Compound	Space group	System	Theory	Remark	Result
rhombohedral Ge2AlVO6	R3, rhombohedral	-	ML-r2SCAN+U and HSE06	-	static dielectric constant 12
monoclinic UGa2O6	C2/c, monoclinic	-	ML-r2SCAN and r2SCAN+rVV10	-	ε_inf 3.7
Pr4P2Br	R-3m	(0001) surface	an ML model of the study of adsorption in HSE06 (starting from r2SCAN+rVV10's structures)	-	HSE06 adsorption energy of O -2.8 eV
a-B0.7Ti0.3O1.65/GaN	-	-	ML-r2SCAN with hybrid band edges	a learned potential made the glass; this method failed a lab check	conduction band offset (B0.7Ti0.3O1.65 relative to GaN) 1.9 eV
YTa3Ga2C2	P3m1	Ta and Y on each other's sites, charge: 0	ML-r2SCAN	-	total energy change on exchanging the positions of two nearby atoms 0.5 eV
monoclinic CoInTiSe3	P21/m, monoclinic	selenium on the cobalt site (Se_{Co})	ML-r2SCAN+rVV10 with HSE06 band edges	further charges may be stable	E(−/0) - E_VBM 0.5 eV
monoclinic Ti3In4Bi2O15	P21, monoclinic	-	ML-r2SCAN+U	-	effective mass of electrons 2.0 m_0
Cd4Hg12Te15Se	Cm	(51-1) surface	ML-r2SCAN	-	surface energy γ 0.2 J/m^2
rhombohedral ScAsSe3(02-21) surface	R3m, rhombohedral	from the bulk band edges	ML-r2SCAN	-	ionisation energy 5.4 eV
triclinic Cs2KCr3SiSn2S12	P1, triclinic	-	ML-r2SCAN+rVV10	-	effective mass of electrons 3 m_0
LaPb3 on AlAs(001)	-	-	ML-r2SCAN	-	specific interface energy γi 0.1 J/m^2
monoclinic Fr4KLiCu2RhF21	C2/c, monoclinic	-	ML-r2SCAN	-	predicted E_gap 0.4 eV
MgSe1−xTex (x = 0.375)–CdxMg1−xSe (x = 0.8125) heterointerface, pseudomorphic on GaSb(110)	-	-	ML-HSE06 + SOC	this method failed a lab check	valence band offset of MgSe0.625Te0.375 with respect to Cd0.8125Mg0.1875Se 0.0 eV
SiO2/HfO2 (amorphous, oxide dipole layer with Zr/Ag = 75/25)	-	-	ML-r2SCAN	a learned potential made the glass; this method failed a lab check; the HfO2 is largely crystalline	change in threshold voltage -0.42 V
Pt3Sn(111)/CaO(001) stack	-	-	ML-r2SCAN+rVV10 with HSE06 band edges	-	n-SBH 3.0 eV
orthorhombic Hf2N2S	Immm, orthorhombic	selenium substitutional on sulfur (Se_{S})	ML-r2SCAN with HSE06 band edges	further charges may be stable	E(−/0) - E_VBM 3.0 eV